{"compound": "Pt2NbSe6", "space_group": "C2/m", "method": "ML-r²SCAN+rVV10", "ρ [g cm⁻³]": 7.83}
{"compound": "SnGd2Te5", "space_group": "Pbam", "method": "ML-r2SCAN", "ρ [g cm⁻³]": 7.22}